CsTmPdSe4 (P-1); ML-HSE06 hybrid DFT (remark: 4f levels left out); estimated E_gap: 1.1 eV
LaGaxSc1−xO3 (x = 0.75)/KxAg1−xTaO3 (x = 0.5) on a (001) LSAT substrate; an ML model of a dielectric-dependent hybrid+SOC (remark: this method failed a lab check); barrier height for holes going from LaGa0.75Sc0.25O3 to K0.5Ag0.5TaO3: -0.4 eV